Within ML-r2SCAN+rVV10 with HSE06 band edges, a BeF$_2$ (01$\bar{1}$1) [P3$_1$21]/HfZrO$_4$ (110) [P$\bar{1}$] [baddeleyite (110)] heterostructure is found to have a conduction-band offset (BeF$_2$ minus HfZrO$_4$) of 2.1 eV.
CaFe$_2$As$_2$O$_{10}$H$_2$ [P2$_1$/c] was studied in ML-r2SCAN+U, where its single-crystal elastic constant C44 equals 52 GPa.
Within ML-r2SCAN+rVV10, α-Eu$_2$GeS$_4$ is found to have a splitting between the top valence band and the next same-spin band of 0.00 eV.
Within ML-r²SCAN, SrCu2GeSe4 [Ama2] is found to have a r2SCAN gap without SOC of 1.0 eV.